Surrogate-model predictions for known or invented materials (not simulated directly):

ML-r²SCAN+D3 predicts that amorphous Ga₃₄As₁₂Se₅₄ (remark: a learned potential made the glass) has a formation energy of -0.49 eV/atom.